Surrogate-model predictions

With estimated r2SCAN+rVV10, we obtain for NiSb (10-10) on a HfSe₃ (001) substrate (remark: this method failed a lab check: work of separation) a work of separation of 0.4 J/m².
With estimated r2SCAN+rVV10, we obtain for Sr₃SnO (100) on a Cu₂GeTe₃ (010) substrate a work of separation of 1.6 J/m².